A fitted model's guesses for known or invented materials (not first-principles results).

We ran ML-r²SCAN+rVV10 on Pt3IrTe8 [C2/m] and found that its daylight through a 10 nm film is 18.8 %.
When Ti3WMo2B4 [Pm] is calculated with ML-DFT (r2SCAN), the permittivity at 633 nm (ε1) is 7.1.
We ran ML-DFT (r2SCAN) on Pd2CuZn9 [P4/mmm] and found that its mean interband ε2 from 800 to 2500 nm is 17.5.
When PdSiSe3 [C2/m] is calculated with ML-DFT (r2SCAN), the widest phonon gap is 84 cm-1.